## MoSeO (R3m, #160), Pd substituting for Se
ML-DD-RSH-CAM results
remark: further charges may be stable
transition level above valence band (+1/0): 0.2 eV

## Pt(111) on top of Zn2SnO4(001) [spinel (100)]
ML-r²SCAN+rVV10 with HSE06 band edges results
remark: this method failed a lab check
electron barrier: 0.8 eV

## Na2AsGa3F12 (P-1, #2)
ML-r²SCAN results
shear modulus: 26 GPa

## Co5BiSi2 (Pbam, #55)
ML-r²SCAN results
bulk modulus: 157 GPa

## melt-quenched amorphous Ga25.8Mg14.6Al2.6O57.1
ML-r²SCAN results
remark: a learned potential made the glass
formation energy: -2.5 eV/atom

## Mg2Sc9ZnCo2F (Cm, #8)
ML-r²SCAN results
plasma frequency: 1.4 eV

## Cs3PaS8 (I-42m)
ML-r²SCAN+rVV10 results
electron effective mass: 14 electron masses

## melt-quenched amorphous Hf20.2Zr8.6Al5.5O65.8
ML-r²SCAN+rVV10 results
remark: a learned potential made the glass
formation energy: -3.6 eV/atom

## amorphous Si70Al30 oxynitride with 38% N
ML-r²SCAN+rVV10 results
remark: a learned potential made the glass
formation energy: -2.2 eV/atom

## NbAsS (Immm, #71)
ML-r²SCAN results
predicted band gap: 0.0 eV

## Hf5Te4(100) on top of SrH2(001), lattice match 3
ML-r²SCAN+rVV10 with HSE06 band edges results
remark: this method failed a lab check
electron barrier: 1.4 eV

## melt-quenched amorphous Zn19.5Ge11.2Ti9.2O60.2
ML-r²SCAN+rVV10 results
remark: a learned potential made the glass
density: 4.8 g/cm³

## Pd3B on top of H-terminated diamond(001)
ML-r²SCAN with HSE06 band edges results
remark: this method failed a lab check
electron barrier: 4.9 eV

## MnPd3O6 (R-3, #148), neutral O vacancy, O-rich conditions
ML-r²SCAN results
formation energy: 2.1 eV

## Sr3HfF10 (Cmcm, #63), F vacancy
ML-DD-RSH-CAM results
remark: further charges may be stable
transition level above valence band (0/-1): 9.3 eV

## Sc3Bi4O (R-3m, #166)
ML-GGA-PBEsol results
phonon-limited resistivity at 300 K: 45 μΩ cm